Surrogate-model predictions for materials that may not exist (not first-principles results).

[ML-r2SCAN+rVV10] trigonal LiSi2Te3 (01-11) surface in P-3m1, #164: γ_surf = 0.33 J/m²
[ML-r²SCAN] monoclinic Li2Be3Cl8 in P2/c, #13: estimated bandgap = 6.82 eV